Neural-network predictions for materials that may not exist (not calculations).

With ML-r2SCAN+rVV10, we obtain for BaRu [P63/mmc, No. 194] a vibrational Helmholtz free energy at 1000 K of -546 meV atom⁻¹.
With ML-r2SCAN, we obtain for NaEr(SO4)2 [P21/m, No. 11] a vibrational Helmholtz free energy at 1000 K of -180 meV atom⁻¹.
With ML-r2SCAN+U, we obtain for FeLuIrO6 [P-31c, No. 163] a vibrational Helmholtz free energy at 1000 K of -220 meV atom⁻¹.
Calculations on Lu8ZnSe7F12 [P1, No. 1] with ML-r2SCAN yield a vibrational Helmholtz free energy at 1000 K of -366 meV atom⁻¹.
With ML-r2SCAN, we obtain for RaPtV2O8 [P-3, No. 147] a vibrational Helmholtz free energy at 1000 K of -228 meV atom⁻¹.
With ML-r2SCAN, we obtain for MgScF5 [C2/c, No. 15] a vibrational Helmholtz free energy at 1000 K of -252 meV atom⁻¹.
Calculations on CaZr2O5 [C2/c, No. 15] with ML-r2SCAN yield a vibrational Helmholtz free energy at 1000 K of -224 meV atom⁻¹.
Calculations on CaMn3Br8 [R-3m, No. 166] with ML-r2SCAN+U+rVV10 yield a vibrational Helmholtz free energy at 1000 K of -481 meV atom⁻¹.